Machine-learning estimates

ML-r2SCAN run on Ca₂Hf₂Zr₂SnIr₃ [P6₃/mmc] finished: imaginary part of the interband dielectric function at 1 eV = 22
ML-r2SCAN run on Ca₃AlZn₁₀Pt₃ [Cmmm] finished: imaginary part of the interband dielectric function at 1 eV = 45
ML-r2SCAN run on Fe3Co2Zn3 [Immm] finished: imaginary part of the interband dielectric function at 1 eV = 30
ML-r2SCAN+rVV10 run on PdHgTe₂ [Amm2] finished: imaginary part of the interband dielectric function at 1 eV = 22